Calculated results with some random noise added

According to approximate HSE06, a complex of H at an interstitial site and vanadium incorporated on the Si sublattice in 4H-SiC has a binding energy ((vanadium_Si–Hᵢ) (q = -1) formed from vanadium_Si (q = 0) + Hᵢ (q = -1), isolated defects minus complex) of 1.07 eV.